A fitted model's guesses for possibly hypothetical materials (not calculations)

We ran ML-r²SCAN on SrCu3Ga (Imma) and found that its modulus of rigidity (G) is 28.3 GPa.